Machine-learning estimates, not calculations

According to ML-r²SCAN+rVV10, a film of I-42m Cu2ZnGeS4(001) on R-3m RbSmO2(10-14) has a work of separation of 0.87 J/m^2.
According to ML-r²SCAN+rVV10, a film of C2/m CoGe(001) on P4/mmm MnIr(110) has a work of separation of 4.27 J/m^2.
According to ML-r²SCAN+rVV10, a film of Fd-3m PrPt2(110) on I-42m Cu2HgGeS4(110) (remark: this method failed a lab check: work of separation) has a work of separation of 2.3 J/m^2.
At the ML-r²SCAN+rVV10 level, a film of R-3m TlErS2(0001) on F-43m GaN(100) shows a work of separation of 0.66 J/m^2.
According to ML-r²SCAN+rVV10, I4/mmm HfH2(112) on F-43m InSb(100) (remark: this method failed a lab check: work of separation) has a work of separation of 1.32 J/m^2.
At the ML-r²SCAN+rVV10 level, a film of I4/mmm SrO2(001) on Fm-3m TmN(100) shows a work of separation of 1.66 J/m^2.
At the ML-r²SCAN+rVV10 level, a film of P2_1/m HfSe3(001) on I4_1/amd TiO2(112) shows a work of separation of 0.25 J/m^2.
According to ML-r²SCAN+rVV10, R-3m RbTbSe2(10-11) on I-42d AgAlS2(110) has a work of separation of 0.4 J/m^2.